Values estimated by a neural network for real and hypothetical materials:

With ML-r2SCAN, we obtain for Ba2Sr8Ca in C2/m a reflectance (450 nm) of 57.9 %.

Calculations on Ti2NiON2Al2 in P-4m2, No. 115 with ML-r2SCAN yield a resistivity times mean free path along worst axis of 60 ×10⁻¹⁶ Ω m².

With ML-r²SCAN + spin-orbit coupling, we obtain for ScTa3Al2Pb6O18 in P3 a conduction spin splitting coefficient α of 0.2689 eV Å.

With ML-r²SCAN+rVV10, we obtain for LiInBr3 in P21/m, No. 11 a highest longitudinal phonon frequency at gamma of 320 cm-1.

With ML-r2SCAN, we obtain for Ba10Tl2Zn5Co3 in P4mm, No. 99 a Young's modulus of 32.3 GPa.

With ML-r2SCAN, we obtain for Ti2RuPtRh2Sb2 in P-4m2, No. 115 a Debye temperature of 235 K.

Calculations on Tl2HgF4 in Pbam, No. 55 with ML-r2SCAN yield an electron mass (along c) of 0.69 m_e.

With ML-r²SCAN+U, we obtain for Y3AlVCrO9 in R-3 (at 300 K) a frequency below which heat is carried (50%) of 73.9 cm-1.

Calculations on the H interstitial (H_{i}) in hexagonal magnesium boronitride with ML-r²SCAN, against HSE06's band edges yield a defect's deepest level, from the nearer band edge of 0.444 eV.

Calculations on Ti8CuC4 in C2/m, No. 12 with ML-r2SCAN yield a states at the Fermi level of 0.622 per eV per atom.

With ML-r2SCAN, we obtain for Hf3Ni2SnRh3 in Pmm2, No. 25 a rms Fermi velocity of 3.44 ×10⁵ m/s.

With ML-r2SCAN, we obtain for Hf3Ti3Nb4Ni2 in I4/mmm, No. 139 a highest plasma frequency of 4.24 eV.

Calculations on CaNi5 in P-62m with ML-r2SCAN yield an interband ε2 (0.5 eV) of 74.

Calculations on Zn2TiIn in P63/mmc, No. 194 with ML-r2SCAN yield a colour CIELAB (L*) of 75.7.

Calculations on Ba4Ho2NiSbO12 in C2/m, No. 12 with ML-r2SCAN yield a vibrational free energy (1000 K) of -287 meV/atom.

With ML-r2SCAN, we obtain for SmPtCuIn in F-43m an interband ε2 (2 eV) of 9.7.